# Surrogate-model predictions (not calculations)

When amorphous Al37Ti28Si22B13 oxide is calculated with ML-r2SCAN+rVV10 (remark: a learned potential made the glass), the density is 2.9 g/cm³.

When Rb₃P (P6₃/mmc) is calculated with ML-r2SCAN, the static permittivity is 14.

When TiC(100)/single-layer ZrSe₂ is calculated with ML-r2SCAN+rVV10 with HSE06 band edges (remark: this method failed a lab check), the electron barrier is 0.3 eV.

We ran ML-r2SCAN+rVV10 on LaHoSc₂Bi₂Te₆ (P3m1) (remark: 4f levels left out) and found that its predicted band gap is 0.1 eV.

When amorphous Sn₀.₆₂Ba₀.₃₂Nb₀.₀₆O₁.₇₁ is calculated with ML-r2SCAN+rVV10 (remark: a learned potential made the glass), the formation energy is -2.2 eV/atom.

We ran ML-r2SCAN with HSE06's shift on amorphous Al96Zr4 oxide (remark: a learned potential made the glass; this method failed a lab check) and found that its predicted Tauc gap is 5.7 eV.

We ran ML-r2SCAN on ZnGa₂As₂S (Amm2) (300 K) and found that its isotopically pure lattice thermal conductivity is 18 W/(m K).

We ran ML-r2SCAN with HSE06 band edges on Ce incorporated on the La sublattice (CeLa) in La₃AgSiS₇ (P6₃) (remark: further charges may be stable) and found that its transition level above valence band (+1/0) is 0.8 eV.

When Sc and Mo on each other's sites in Sc6MoO12 (R-3) (charge: 0) is calculated with ML-r2SCAN, the energy to exchange two nearby atoms is 1.1 eV.

We ran ML-r2SCAN on Ce and Mg on each other's sites in Sr2CeMgS5 (Cmc21) (charge: 0) and found that its energy to exchange two nearby atoms is 1.1 eV.

When LaYO₃(100) with a MnPt(110) overlayer is calculated with ML-r2SCAN+rVV10 with HSE06 band edges (remark: this method failed a lab check), the electron barrier is 3.0 eV.

When AcY10Tm2Al11 (Pmm2) is calculated with ML-r2SCAN, the energy of formation is -0.4 eV/atom.

When Mg incorporated on the Al sublattice (Mg_Al) in AlVO₄ (P1̄) is calculated with ML-DD-RSH-CAM (remark: further charges may be stable), the transition level above valence band (0/-1) is 2.0 eV.

When CaPb₂O₂Cl₂ (C2/m) is calculated with ML-r2SCAN+rVV10, the hole mass is 2.1 m_e.

We ran ML-r2SCAN+rVV10 on a dilute Co impurity in Bi (R3̄m) and found that its heat of solution from its element is 2.3 eV.

When TaWAl₃Si (110) (C222₁) is calculated with ML-r2SCAN, the surface energy is 2.0 J/m2.